- Rb$_{2}$PbS$_{3}$ (C2/m): ML-r²SCAN+rVV10 direction-averaged coefficient of linear thermal expansion (CLTE) at 300 K 26 ×10⁻⁶ K⁻¹
- CsKHgBrCl$_{3}$ (P2$_{1}$/m): ML-r²SCAN+rVV10 CBM effective mass 0.7 m_0
- amorphous 83TeO$_{2}$·17SnO$_{2}$: ML-r²SCAN+rVV10 (remark: a learned potential made the glass) E 50 GPa
- SrZr$_{x}$Ti$_{1-x}$O$_{3}$ (x = 0.25)/Sr$_{x}$Pb$_{1-x}$TiO$_{3}$ (x = 0.5) heterojunction on a (001) KNbO$_{3}$ substrate: an ML model of a dielectric-dependent hybrid+SOC (remark: this method failed a lab check) VBO (first layer − the second layer) -1.0 eV
- Al$_{3}$Sc(111)/Nb$_{2}$C(01$\bar{1}$1) (anti-CdI2 type) stack: ML-r²SCAN+rVV10 (remark: this method failed a lab check) work of interfacial separation per unit area 3.0 J m-2
- HfNbN$_{3}$ (Pba2): ML-r2SCAN meta-GGA ΔE$_{f}$ -1.4 eV per atom
- Rb2LiNbOCl5 (I4mm): ML-r2SCAN meta-GGA ΔE$_{f}$ -2.2 eV per atom
- Re$_{3}$Mo on HfO$_{2}$: ML-r2SCAN meta-GGA (remark: a learned potential made the glass; this method failed a lab check) effective work function of the metal on the dielectric 4.0 eV
- film of rhombohedral MgAl$_{2}$Se$_{4}$(0001) on monoclinic Y$_{2}$SiO$_{5}$(10$\bar{1}$): ML-r²SCAN+rVV10 with HSE06 band edges VBO (film − the substrate) 2.3 eV
- La$_{2}$ZrZn (P4mm): ML-r2SCAN meta-GGA plasma frequency ω$_{p}$ 3.2 eV
- HfAu (Pnma), (210)-oriented surface: ML-r2SCAN meta-GGA work function Φ 4.2 eV
- β-Al0.5Ga1.5O3/β-Al0.25In0.25Ga1.5O3 on β-In0.25Ga1.75O3(010): an ML model of a dielectric-dependent hybrid+SOC (remark: this method failed a lab check) CBO (second layer − the first layer) -0.4 eV
- Ia-3 In2O3(100) on Pmc21 ScAlN2(100) [wurtzite (11-20)]: ML-r²SCAN+rVV10 with HSE06 band edges VBO (film − the substrate) -1.7 eV
- HfSi$_{2}$O$_{6}$ (P4$_{2}$/mnm): ML-r²SCAN+rVV10 ΔE$_{f}$ -3.1 eV per atom
- CaSc$_{2}$MoO$_{6}$ (P1): ML-r²SCAN+U ΔE$_{f}$ -3.2 eV per atom
- Ca$_{2}$CoNi$_{13}$P$_{9}$ (C2), (100)-oriented surface: ML-r2SCAN meta-GGA specific surface energy 1.3 J m-2
- orthorhombic Rb$_{2}$PtS$_{2}$(001)/cubic RuSe$_{2}$(100) interface: ML-r²SCAN+rVV10 (remark: this method failed a lab check) interface separation energy 0.5 J m-2
- TiN(001) on Nb2O5(110) (B-type pentoxide structure): ML-r²SCAN+rVV10 with HSE06 band edges n-type Schottky barrier 0.5 eV
- PbLaCuS$_{3}$ (Pnma): ML-r2SCAN meta-GGA hole effective mass 1.7 m_0
- HfSiTe in bilayer form: ML-r²SCAN+rVV10 (remark: this method failed a lab check) separation work 0.44 J m-2
- Zn$_{3}$Ru$_{2}$O$_{7}$ (Cmmm): ML-HSE06 hybrid DFT estimated VBM–CBM gap 0.9 eV
- WCo3 (Pm-3m): ML-r2SCAN meta-GGA incompressibility 286 GPa
- hexagonal TaSi$_{2}$(10$\bar{1}$1)/orthorhombic ScAlN$_{2}$(110) [wurtzite (10-10)] interface: ML-r²SCAN+rVV10 (remark: this method failed a lab check) interface separation energy 2.3 J m-2
- AlIrN2 (P-6), Ir and N on each other's sites, charge: 0: ML-r2SCAN meta-GGA defect formation energy E$_{form}$ of a closely spaced antisite pair 5.4 eV